Rough figures, taken from calculations and perturbed at random.

The metastable transition level above valence band (+1/0) obtained with approximate HSE06 hybrid DFT for interstitial H in zinc-blende GaP (F-43m) is 1.44 eV.
The approximate r2SCAN meta-GGA data give the metastable transition level above valence band (-1/-2) for the Ca–F complex (Ca_Hf–F_i) in m-HfO2 (remark: Ca_Hf–F_i(-1) can rearrange into a lower defect; the host may rearrange around Ca_Hf–F_i(-1); Ca_Hf–F_i can rearrange into a lower defect) as 1.25 eV.
The predicted metastable transition level above valence band (+1/0) for the Ge–Ti complex (Ge_Al–Ti_Al) in wurtzite AlN, using approximate r2SCAN meta-GGA, is 3.73 eV.
In the case of Be on Ga's site next to S on O's site in β-Ga2O3 (C2/m), the metastable transition level above valence band (+1/0) from approximate r2SCAN meta-GGA is 1.73 eV.
Estimated metastable transition level above valence band (-2/-3) for C on N's site next to a vacancy of Ga in wurtzite GaN (P63mc) (remark: C_N–v_Ga can rearrange into a lower defect) (approximate HSE06 hybrid DFT): about 1.69 eV.
Within the approximate HSE06 hybrid DFT approximation, the metastable transition level above valence band (+6/+5) for the N–vacancy complex (N_O–V_O) in monoclinic GaInO4Zn (P2/m, ordered alloy) (remark: N_O–v_O(+6) may not be converged) takes the value about 0.55 eV.
Evaluating the metastable transition level above valence band (-2/-3) for the Cu–vacancy complex (Cu_Ga–V_As) in zinc-blende AsGa (F-43m) (remark: the host may rearrange around Cu_Ga–v_As(-3)) with approximate HSE06 hybrid DFT gives about 1.17 eV.
The metastable transition level above valence band (-1/-2) that approximate r2SCAN meta-GGA assigns to the Al–Sc complex (Al_Zr–Sc_Hf) in monoclinic ordered Hf0.5Zr0.5O2 (Pc, ordered alloy) (remark: Al_Zr–Sc_Hf can rearrange into a lower defect) is about 1.00 eV.
